Machine-learning estimates, not calculations

With ML-r²SCAN+rVV10, we obtain for Tl(0001) bonded to Ga2O3(11−20) (corundum structure) (remark: this method failed a lab check: a work of adhesion's change between two substrates) an ideal work of separation of 0.67 J/m^2.

With ML-r²SCAN+rVV10, we obtain for cubic LaAlO3(110) on rhombohedral Ga2O3(01-12) an ideal work of separation of 1.43 J/m^2.